| Compound | Symmetry | Functional | Elastic constant (C12) [GPa] |
|---|---|---|---|
| W₅Nb₃ | Im3̄m | ML-r2SCAN | 174 |
| Ag₅Sc₄Al | P4/mmm | ML-r2SCAN | 80 |
| GaHf₄Ge | I422 | ML-r2SCAN | 80 |
| Al₅Rh₆Ti | C2/m | ML-r2SCAN | 146 |
| Sc₃SbPt₂ | Pmma | ML-r2SCAN | 87 |
| Pd₇Ga₃In₂La₆Sr₃ | C2/m | ML-r2SCAN | 47 |
| Mg₆ScSe₈ | R3̄ | ML-r2SCAN | 36 |
| ordered HgTe₀.₅S₀.₅ | Cm | ML-r2SCAN | 28 |
| Ra2GaCu3O6 | P4/mmm | ML-r2SCAN | 102 |
| Zn₂Sc₆La₄Si₁₅Ge₃ | R3̄m | ML-r2SCAN | 58 |
| C₉H₆O₃W | P2₁/m | ML-r²SCAN+rVV10 | 8 |
| Al₅Co₆Mg | Cmmm | ML-r2SCAN | 37 |
| RuAl₄Lu₂Ca₆O₁₇ | R3c | ML-r2SCAN | 100 |
| Ti₄Si₂CN | P3̄m1 | ML-r2SCAN | 100 |
| AlMo₄Nb₅ | Pmmn | ML-r2SCAN | 145 |
| SnAl₂Sc₅ | I4/mcm | ML-r2SCAN | 30 |